| crystal | space group | method | E_f [eV/atom] |
|---|---|---|---|
| Na9Ir8O24 | P-1 | ML-DFT (r2SCAN) | -1.2 |
| BrCl3H4K2Li6Se4 | P21/m | ML-DFT (r2SCAN) | -1.3 |